Neural-network predictions for known or invented materials (not simulated directly):

1. trigonal Sc₂Ca₂Te₂S₃ [P3̄m1], (0001) facet: ML-r²SCAN ionization potential 6.11 eV
2. tetragonal In₂Ag₃ [I4/mmm]: ML-r²SCAN shear modulus 16.8 GPa
3. orthorhombic perovskite RhPrO₃: ML-r²SCAN shear modulus 67 GPa
4. SbAs3Se6 [P-1]: ML-r2SCANh electronic dielectric constant 8.4
5. Y3ZnCoAu3 [Ibam]: ML-r²SCAN plasma frequency 2.62 eV
6. orthorhombic InSrGe₂ [Cmcm]: ML-r²SCAN electron-phonon resistivity at 300 K 40.8 micro-ohm cm
7. orthorhombic SnBa₃Te [Pnma]: ML-r²SCAN formation energy from the elements -1.27 eV/atom
8. monoclinic Hf₃C₂ [C2/m]: ML-r²SCAN formation energy from the elements -0.91 eV/atom
9. monoclinic Ru₂Ba₃O₉ [C2/c], (010) facet: ML-r²SCAN specific surface energy 0.49 J m⁻²
10. glassy (SiO₂)₀.₅(HfO₂)₀.₅: ML-r2SCAN+rVV10 (remark: a learned potential made the glass) elastic modulus (E) 90 GPa
11. Pnma TiSi(210) on Pm-3m BaZrO3(110), fit 2: ML-r2SCAN+rVV10 (remark: this method failed a lab check) work of separation 1.41 J m⁻²
12. rhombohedral Bi₄ScTh₄Y₃Te₈ [R3̄m]: ML-r2SCANh static dielectric constant 19.1
13. monoclinic ReIn₂Cr₂AlO₉ [C2/c]: ML-r2SCANh static dielectric constant 17.1
14. orthorhombic IrPdCs₂O₄ [Amm2]: ML-r²SCAN static dielectric constant 8.2
15. monoclinic V₂NiCl₆ [C2/m]: ML-r2SCAN+U+rVV10 CBM effective mass 8.7 m₀
16. amorphous Hf48Mo27Ta25 oxide: ML-r2SCAN+rVV10 (remark: a learned potential made the glass) formation energy -3.12 eV/atom